ML estimates for materials that may not exist (not first-principles results).

[ML-DFT (r2SCAN)] KNa7Ta8N16 (P4/ncc): effective hole mass = 1.3 m0
[ML-DFT (r2SCAN)] BaBiRuO6 (P312): effective hole mass = 8 m0
[ML-DFT (r2SCAN)] CaP2OF10 (P21/c): effective hole mass = 29 m0
[ML-r²SCAN+rVV10] ScTi2Bi3PS16 (P-1): effective hole mass = 5 m0
[ML-DFT (r2SCAN)] CdCaGa4S8 (P-4): effective hole mass = 2.1 m0
[ML-DFT (r2SCAN)] Sr7TiN6 (Pbcn): effective hole mass = 6 m0
[ML-r²SCAN+rVV10] NaAg2Br3 (I4/mmm): effective hole mass = 1.0 m0
[ML-HSE06 with spin-orbit coupling where it matters, averaged at 300 K, over all directions] GaFe7H8Se16 (Pm): direction-averaged hole mass from HSE06 = 1.3 m0